formula, space group, method, remark, result
TiP/c-BN(110) stack, -, ML-DFT (r2SCAN), -, interfacial energy 3.41 J/m²
NaO4SmTi, "C2/c, monoclinic", ML-DFT (r2SCAN), -, m_e* 1.81 m₀
two-layer ScI3 slab, -, ML-r²SCAN+rVV10, this method failed a lab check, energy per unit area required to separate the layers 0.188 J/m²
ZrC/AlSb(001) stack, -, ML-DFT (r2SCAN), -, interfacial energy 0.87 J/m²
LaCuO2(01-12) [R-3m] on SrH2(100) [Pnma], -, ML-r²SCAN+rVV10 with HSE06 band edges, -, VBO (LaCuO2 relative to SrH2) -0.12 eV
Ru alloyed with Ta (T = 750 K), -, ML-DFT (r2SCAN), -, grain boundary segregation free energy -0.25 eV
1L-ZrS2 supported on PdBi2, -, ML-r²SCAN+rVV10 with HSE06 band edges, this method failed a lab check, n-type Schottky barrier height 0.28 eV
Pd(001)/fluorite-structured ThO2(111), -, ML-r²SCAN+rVV10 with HSE06 band edges, -, n-type Schottky barrier height 3.06 eV
Be6F25Hf3Rb, "I41/acd, tetragonal", ML-DFT (r2SCAN), without LO-TO splitting, maximum zone-center phonon frequency (no LO-TO splitting) 954 1/cm
Fe2Se4U, "P-1, triclinic", ML-DFT (r2SCAN), -, formation enthalpy -0.84 eV atom⁻¹
Fe9Se8 (1-10), "P1, triclinic", ML-RPBE, -, E_ads(N) from RPBE 1.14 eV
Pt3Sn(111) on Si3N4(10−10) (β-silicon nitride structure), -, ML-r²SCAN+rVV10 with HSE06 band edges, -, n-type Schottky barrier height 4.08 eV
F5NaTi, "C2/c, monoclinic", ML-DFT (r2SCAN), -, static relative permittivity 8.4
AuO2Rb5Te, "P4/mmm, tetragonal", ML-r²SCAN+rVV10, -, estimated bandgap 1.32 eV
amorphous Ta60As21Mg15Ti4 oxide, -, ML-hybrid DFT (HSE06), a learned potential made the glass, estimated energy gap including band tails 4.57 eV
SrZrO3(100) [Pm-3m] on AlN(11-20) [P63mc], -, ML-r²SCAN+rVV10 with HSE06 band edges, -, VBO (SrZrO3 relative to AlN) -0.95 eV